Surrogate-model predictions

alpha-quartz GeO2 (space group P3121), Si on O's site next to Ti on Ge's site by ML-estimated HSE06 (remark: shallow levels aren't counted) -> (4+/2+) level relative to the valence band maximum 1.55 eV
AlN (aluminum nitride), Zn-Si pair (Zn(Al)–Si(Al)) by ML-estimated HSE06 -> E_bind for (Si(Al)-Zn(Al))× from Si(Al)• + Zn(Al)′ (energy released on pairing) 0.64 eV
BN (boron nitride) (space group F-43m, no. 216), K-C pair (K(i)–C(B)) by surrogate HSE06 -> E_bind for Fermi energy at the conduction band edge (energy released on pairing) 1.97 eV
3C-silicon carbide, Cr-Be pair (Cr(i)–Be(Si)) by surrogate HSE06 (remark: shallow levels aren't counted) -> (0/1−) level relative to the valence band maximum 2.1 eV
monoclinic zirconia (space group P21/c, no. 14), interstitial Ni diffusion, charge state +1 by surrogate r2SCAN -> migration barrier 2.49 eV
α-alumina, Ta-Si pair (Ta(Al)–Si(Al)) by ML-HSE06 (remark: shallow levels aren't counted) -> (2+/1+) level relative to the valence band maximum 5.28 eV
anatase (titanium dioxide), W-Ca pair (W(Ti)–Ca(Ti)) by ML-HSE06 -> E_bind for Fermi energy at the conduction band edge (energy released on pairing) 0.15 eV
monoclinic hafnium oxide (space group P21/c, no. 14), O-La pair (O(i)–La(Hf)) by ML-HSE06 (remark: shallow levels aren't counted) -> (1+/0) level relative to the valence band maximum 1.22 eV
Ge (germanium), K-C pair (K(i)–C(i)) by ML-HSE06 -> E_bind for (C(i)-K(i))× from C(i)′ + K(i)• (energy released on pairing) 0.85 eV
Si (silicon), Si-vacancy-assisted migration of Si-site In, charge state -2 by ML-estimated r2SCAN -> migration barrier 2.08 eV
GaN (gallium nitride), Hf-Be pair (Hf(Ga)–Be(Ga)) by ML-HSE06 -> E_bind for Fermi energy at the valence band edge (energy released on pairing) 0.19 eV
α-quartz SiO2 (space group P3221), Se on O's site next to interstitial Na by ML-estimated HSE06 -> E_bind for neutral defects (energy released on pairing) 0.51 eV
rhombohedral LaAlO3 (space group R-3c), Mg on Al's site next to interstitial vanadium (V, which isn't a vacancy) by estimated HSE06 -> E_bind for (Mg(Al)-vanadium(i))′ from Mg(Al)′ + vanadium(i)× (energy released on pairing) 0.3 eV
InGaZnO4 (IGZO) (space group P2/m, no. 10), Na-Ge pair (Na(In)–Ge(Ga)), ordered mixed crystal by surrogate HSE06 -> E_bind for neutral defects (energy released on pairing) 2.82 eV
CaF2 (space group Fm-3m), N migration by the vacancy mechanism, fluorite-type, on F's site, paired with a vacancy of F, charge -1 by ML-r2SCAN -> migration barrier 1.32 eV
CdTe (cadmium telluride), interstitial Pt diffusion, charge state +1 by ML-predicted r2SCAN -> migration barrier 0.4 eV